A fitted model's guesses for real and hypothetical materials (not calculations):

- largely disordered Al$_{3}$Sc/a-HfSiO$_{4}$, with 2 O/nm² at the interface: ML-r²SCAN (remark: a learned potential made the glass; this method failed a lab check) effective work function 3.8 eV
- BaRh11 in I41/amd, (312) surface: ML-r²SCAN surface energy 1.8 J m⁻²
- Ce$_{9}$Zr$_{5}$As$_{2}$O$_{33}$ in C2/m: ML-r²SCAN B$_{0}$ 178 GPa
- Li$_{4}$B$_{3}$C$_{5}$(11$\bar{2}$0) in P$\bar{6}$m2: ML-PBEsol surface energy 1.8 J m⁻²
- non-crystalline Bi$_{0.79}$Cu$_{0.21}$: ML-r²SCAN (remark: a learned potential made the glass) energy of formation from the elements 0.2 eV per atom
- Mg$_{12}$Sn$_{5}$Si$_{7}$N$_{24}$ in P1, vanadium-on-silicon substitution: an ML model of the study of a defect (r²SCAN, against HSE06's band edges, with one trapped carrier's self-interaction removed) (remark: further charges may be stable) defect formation energy at mid-gap under the most favorable growth conditions 0.7 eV
- Y$_{0.41}$Ti$_{0.38}$Zr$_{0.21}$O$_{1.795}$ glass: ML-r²SCAN+rVV10 (remark: a learned potential made the glass) energy of formation from the elements -3.6 eV per atom
- SnAsS in P$\bar{1}$, temperature: 300: ML-r²SCAN+rVV10 κ$_{L}$ (avg., isotopically pure, 300 K, r2SCAN-BTE) 4 W m-1 K-1
- Co$_{0.6}$B$_{0.18}$P$_{0.22}$ glass: ML-r²SCAN (remark: a learned potential made the glass) energy of formation from the elements -0.2 eV per atom
- BiAg$_{2}$Pt$_{3}$ in P$\bar{3}$m1: ML-r²SCAN shear modulus μ 34 GPa
- Li$_{2}$Ac$_{2}$GeO$_{6}$(13$\bar{1}$) in C2/m, from the bulk band edges: ML-HSE06 ionisation energy 6.0 eV
- Al3Sc(111) on YF3(111) (β-YF3 structure): ML-r²SCAN+rVV10 with HSE06 band edges n-type Schottky barrier 3.4 eV
- GeHfO$_{x}$N$_{y}$ glass (Ge:Hf = 68:32, O:N = 50:50): ML-r²SCAN+rVV10 (remark: a learned potential made the glass) gravimetric density 6.5 g/cm3
- Sn$_{3}$Tc/a-ZrO$_{2}$, with 7 O/nm² at the interface: ML-r²SCAN (remark: a learned potential made the glass; this method failed a lab check) effective work function 4.6 eV
- ZrZnBi$_{2}$ in I4/mmm: ML-r²SCAN+rVV10 formation enthalpy -0.2 eV per atom
- Sn-terminated SrSnO$_{3}$(010) (orthorhombic perovskite structure) covered by Ir(001): ML-r²SCAN+rVV10 with HSE06 band edges n-type Schottky barrier 1.4 eV
- Co$_{44}$Si$_{5}$P$_{15}$ in Pm$\bar{3}$m, migration of the cobalt vacancy, path: the easiest: ML-r²SCAN on a learned potential's paths E$_{m}$ 1.7 eV
- TiSi$_{2}$(010) (C54 structure) covered by Re(0001): ML-r²SCAN+rVV10 (remark: this method failed a lab check) work of interfacial separation per unit area 4.3 J m⁻²
- AlSi$_{2}$As in P3m1: ML-r²SCAN, quasi-harmonic to first order r²SCAN orientation-averaged coefficient of linear thermal expansion at 300 K 4 ppm/K
- ZnNi$_{3}$O$_{4}$ in Pm$\bar{3}$m: ML-r²SCAN+U (remark: without LO-TO splitting) ω$_{max}$(Γ) 491 1/cm
- V$_{4}$AuSiC$_{2}$ in P$\bar{6}$m2: ML-r²SCAN B$_{0}$ 212 GPa
- La$_{3}$AuS$_{6}$ in P$\bar{1}$, lanthanum-site vacancy: ML-r²SCAN with HSE06 band edges (remark: further charges may be stable) E(0/+) - E$_{VBM}$ 0.7 eV
- La$_{2}$OS$_{2}$(001) in Pnma, from the bulk band edges: ML-HSE06 ionisation energy 6.4 eV
- Mo3Ga on Si(001): ML-r²SCAN γ$_{int}$ 1.2 J m⁻²